Estimates, from a fitted model

Columns: ML-estimated heat of formation [eV atom⁻¹]; ML-estimated bulk modulus [gigapascals]; ML-estimated hardness [gigapascals]; ML-estimated Debye characteristic temperature [K]
Y<sub>9</sub>Ta<sub>3</sub>B<sub>2</sub>TeO<sub>27</sub> = -3.42 149 9 468
CsYbF<sub>4</sub> = -3.87 41.8 2.8 241
CdNaFO = -2.03 76 2.4 360
ScAg<sub>3</sub>F<sub>6</sub> = -2.36 58 1.8 209
Gd10O19 = -3.35 153 6.7 388
MgP<sub>2</sub> = -0.53 51 5.0 412
Fe2GeSe4 [Pnma] = -0.39 46.0 2.4 228
Cu2PHSe5 = -0.16 35.3 2.3 210